Learned estimates of DFT results for materials that may not exist:

With ML-r²SCAN, we obtain for Mg5In6Sb in Immm an absorptive part ε_2 of the interband dielectric function averaged from 800 to 2500 nm of 79.1.
With ML-r²SCAN, we obtain for Sc2ZrNiCu2In3 in Amm2 an absorptive part ε_2 of the interband dielectric function averaged from 800 to 2500 nm of 31.5.
Calculations on Lu5Ag3Bi2Pb5 in P-62m with ML-r²SCAN yield an absorptive part ε_2 of the interband dielectric function averaged from 800 to 2500 nm of 29.6.
With ML-r²SCAN, we obtain for LaPt4Si in Cmmm an absorptive part ε_2 of the interband dielectric function averaged from 800 to 2500 nm of 37.9.
Calculations on ordered Hg0.25Cd0.75O in Pmn21 with ML-r²SCAN yield an absorptive part ε_2 of the interband dielectric function averaged from 800 to 2500 nm of 3.2.
Calculations on Ba5Sn2 in C2/c with ML-r²SCAN yield an absorptive part ε_2 of the interband dielectric function averaged from 800 to 2500 nm of 14.4.
With ML-r²SCAN, we obtain for Nb2Au5Pt5 in C2/m an absorptive part ε_2 of the interband dielectric function averaged from 800 to 2500 nm of 44.0.
With ML-r²SCAN, we obtain for Nb2V4Au3C3 in C2/c an absorptive part ε_2 of the interband dielectric function averaged from 800 to 2500 nm of 44.9.